compound & symmetry & system & method & remark & result \\
\hline
BaMnSe2O8 & R-3, no. 148 & Mn monovacancy (V_Mn), optimal growth conditions for forming the defect & ML-r2SCAN with HSE06 band edges & further charges may be stable & defect formation energy at mid-gap 1.1 eV \\
Ba3P2Se8 & P21/c & N on Se's site, in the growth that favours it most & ML-r2SCAN+rVV10 with HSE06 band edges & further charges may be stable & defect formation energy at mid-gap 2.4 eV \\
strontium gallium arsenide SrGa2As2 & P2/m, no. 10 & S replacing As (S_As), optimal growth conditions for forming the defect & ML-r2SCAN with HSE06 band edges & further charges may be stable & defect formation energy at mid-gap 1.7 eV \\
SrZn2Te3 & Cc & Mg on Sr's site, in the growth that favours it most & ML-r2SCAN+rVV10 with HSE06 band edges & further charges may be stable & defect formation energy at mid-gap 0.5 eV \\
ordered BeCd2Si2Te1.5S1.5 & P-1, no. 2 & Mg replacing Cd (Mg_Cd) & an ML model of the study of a defect (r2SCAN+rVV10, against HSE06's band edges, with one trapped carrier's self-interaction removed) & further charges may be stable & energy of formation of the defect with the Fermi energy at the gap centre, in the growth limit that favours it 0.5 eV \\
barium silicide BaSi2 & Pnma, no. 62 & As replacing Si (As_Si), optimal growth conditions for forming the defect & ML-r2SCAN with HSE06 band edges & further charges may be stable & defect formation energy at mid-gap 0.7 eV \\
HgAg2GeS4 & Pc, no. 7 & La replacing Ge (La_Ge), optimal growth conditions for forming the defect & ML-r2SCAN with HSE06 band edges & further charges may be stable & defect formation energy at mid-gap 2.1 eV \\
K3SbO4 & P2/c, no. 13 & F replacing O (F_O), optimal growth conditions for forming the defect & ML-r2SCAN with HSE06 band edges & further charges may be stable & defect formation energy at mid-gap 0.1 eV \\
α-Tb2S3 & - & Er replacing Tb (Er_Tb), optimal growth conditions for forming the defect & ML-r2SCAN with HSE06 band edges & further charges may be stable & defect formation energy at mid-gap 0.0 eV \\
GaSr2SiP & P21/m, no. 11 & Li replacing Sr (Li_Sr), optimal growth conditions for forming the defect & ML-r2SCAN+rVV10 with HSE06 band edges & further charges may be stable & defect formation energy at mid-gap 1.7 eV \\
InSbS & C2/m, no. 12 & Cl replacing S (Cl_S), optimal growth conditions for forming the defect & ML-r2SCAN+rVV10 with HSE06 band edges & further charges may be stable & defect formation energy at mid-gap 0.7 eV \\
Al3AgP2Se2 & P-4m2, no. 115 & Mg replacing Al (Mg_Al), optimal growth conditions for forming the defect & ML-r2SCAN with HSE06 band edges & further charges may be stable & defect formation energy at mid-gap 0.7 eV \\
TeSe3 & Pbcm, no. 57 & Ta replacing Te (Ta_Te) & an ML model of the study of a defect (r2SCAN, against HSE06's band edges, with one trapped carrier's self-interaction removed) & further charges may be stable & energy of formation of the defect with the Fermi energy at the gap centre, in the growth limit that favours it 1.8 eV \\
strontium calcium magnesium phosphide SrCaMgP2 & Cmc21, no. 36 & K interstitial (K_i) & an ML model of the study of a defect (r2SCAN+rVV10, against HSE06's band edges) & further charges may be stable & energy of formation of the defect with the Fermi energy at the gap centre, in the growth limit that favours it 1.4 eV \\
PdF2-type MgF2 & - & Dy replacing Mg (Dy_Mg) & an ML model of the study of a defect (r2SCAN, against HSE06's band edges) & further charges may be stable & energy of formation of the defect with the Fermi energy at the gap centre, in the growth limit that favours it -1.3 eV \\
ordered Cs0.5Rb0.5Ba2I5 & P42nm, no. 102 & Rb self-interstitial (Rb_i), optimal growth conditions for forming the defect & ML-r2SCAN with HSE06 band edges & further charges may be stable & defect formation energy at mid-gap -0.1 eV \\
ZnO & P63mc & interstitial H & an ML model of the study of a defect (r2SCAN, against HSE06's band edges) & further charges may be stable & energy of formation of the defect with the Fermi energy at the gap centre, in the growth limit that favours it 0.6 eV \\
indium oxide In2O3 & R-3c, no. 167 & Ca interstitial (Ca_i), optimal growth conditions for forming the defect & ML-r2SCAN with HSE06 band edges & further charges may be stable & defect formation energy at mid-gap 0.2 eV \\
Sn2Ag3Ge3P6 & I-43m, no. 217 & Sn monovacancy (V_Sn), optimal growth conditions for forming the defect & ML-r2SCAN+rVV10 with HSE06 band edges & further charges may be stable & defect formation energy at mid-gap 0.6 eV \\
SiAg2HgTe2Se2 & Pmn21, no. 31 & F replacing Se (F_Se), optimal growth conditions for forming the defect & ML-r2SCAN with HSE06 band edges & further charges may be stable & defect formation energy at mid-gap 1.0 eV \\
BaMg5Sb4 & P-3m1 & interstitial Pt & an ML model of the study of a defect (r2SCAN+rVV10, against HSE06's band edges) & further charges may be stable & energy of formation of the defect with the Fermi energy at the gap centre, in the growth limit that favours it 1.6 eV \\
ZnInAlTe2Se2 & C2 & Al vacancy, in the growth that favours it most & ML-r2SCAN+rVV10 with HSE06 band edges & further charges may be stable & defect formation energy at mid-gap 2.0 eV \\
FeAsS & P21/c & C on S's site, in the growth that favours it most & ML-r2SCAN with HSE06 band edges & further charges may be stable & defect formation energy at mid-gap 3.4 eV \\
Cu2BeSnS4 & Pmn21 & Sn on Be's site, in the growth that favours it most & ML-r2SCAN with HSE06 band edges & further charges may be stable & defect formation energy at mid-gap 1.6 eV \\